The following values are all machine-learning estimates of the named functional's results, rather than calculations or measurements. Some random noise has been added.

The value we adopt for the ML-estimated HSE association energy (neutral pair from neutral constituents, positive = bound) of a vacancy–Sb defect pair (V_O–Sb_In) in bixbyite indium sesquioxide (Ia-3) is about 0.0 eV.
With the ML-estimated HSE functional, the association energy (neutral pair from neutral constituents, isolated defects minus complex) for Ti on Zr's site next to interstitial Mo in monoclinic ZrO2 (P21/c) works out to 1.35 eV.
Within the ML-estimated HSE approximation, the binding energy (positive if they attract) (between neutral defects) for a N_O-Sb_O pair in cuprite copper(I) oxide takes the value 0.12 eV.
ML-estimated HSE puts the binding energy (positive if they attract) (between neutral defects) for the complex formed by a Ta atom occupying a Si lattice site and O at an interstitial site in 4H-silicon carbide at 2.7 eV.
Method: ML-estimated HSE; property: pair binding energy for neutral defects (energy cost of separating the pair); structure: the Hf(i)–Pd(i) complex in hafnium zirconium oxide HfZrO4 (Pc, an ordered alloy); value: 1.44 eV.
With exchange and correlation described by ML-estimated HSE, the binding energy (positive if they attract) (between neutral defects) for the Vac_Si-Ga_Hf complex in hafnium(IV) silicate (HfSiO4) (No. 141) is about 1.73 eV.
If ML-estimated HSE is used for a pair made of a copper vacancy and a substitutional carbon impurity at the copper site in Cu2O (Pn-3m), the resulting pairing energy (> 0 is attractive) for neutral defects is about 2.2 eV.
The neutral-state binding energy for the Ba_W substitutional defect adjacent to a single C atom replacing S in single-layer WS2, according to ML-estimated HSE, is 2.79 eV.
For an adsorbed Li atom adjacent to Te on the S sublattice in single-layer WS2, the defect-pair binding energy (all species neutral, positive for attraction) expected from ML-estimated HSE is 0.39 eV.
Note on interstitial Cr next to interstitial Pt in 2H-WSe2 (P63/mmc): pairing energy for neutral defects (positive = bound) with ML-estimated HSE is about 1.1 eV.
The ML-estimated HSE result for the association energy (isolated defects minus complex) for neutral pair from neutral constituents of a pair made of Ca at the Ga position and the Ni interstitial in GaN is 2.7 eV.
Next is the Sᵢ-Na_{Mo} complex in 2H-molybdenum disulfide, where ML-estimated HSE puts the Eb (energy cost of separating the pair) for neutral pair from neutral constituents at about 1.5 eV.
